Estimates from a network trained on simulations for known or invented materials.

compound, symmetry, system, method, remark, result
1L GaSe contacted by TiC(100), -, -, ML-r2SCAN+rVV10 with HSE06 band edges, this method failed a lab check, electron barrier 1.04 eV
In4 Ni1 Sr1, "Cmcm, #63", "In and Ni on each other's sites, charge: 0", ML-DFT (r2SCAN), -, energy to exchange two nearby atoms 1.46 eV
P42/mnm MoO2(100) on Fddd InOF(100), -, -, ML-r2SCAN+rVV10 with HSE06 band edges, this method failed a lab check, electron barrier -0.18 eV
BeInAsTe, Pna21, -, ML-r2SCAN+rVV10, -, static dielectric constant 11.5
Fm-3m Ag(100) on P-3m1 Ge2Sb2Te5(0001), -, -, ML-r2SCAN+rVV10, this method failed a lab check, work of separation 0.87 J/m²
As2 Te3, "R3c, #161", -, ML-r2SCANh, -, electronic permittivity 22.2
Sr2LaAu3Zn4, P-4m2, -, ML-DFT (r2SCAN), -, shear modulus 14.1 GPa
"amorphous Ag–In–Sb (33 at.% Ag, 20 at.% In and 47 at.% Sb)", -, -, ML-r2SCAN+rVV10, a learned potential made the glass, formation energy 0.13 eV/atom
Ba1 Bi1 Cu2 Sb3, "P-6, #174", -, ML-r2SCAN+rVV10, -, plasma frequency 3.75 eV
Ca2 O17 P6, "P2_1, #4", -, ML-DFT (r2SCAN), -, hole mass 18.6 m_e
(01-15) Cd3 Nb2 O8 surface, "R-3, #148", -, ML-r2SCAN+rVV10, -, ionization energy 7.14 eV
ordered TiSi0.5Ge1.5O6, "C2/c, #15", "Ti vacancy (v_Ti) diffusion, ion charge: 2, path: the easiest", ML-r2SCAN on a learned potential's paths, -, migration barrier 2.69 eV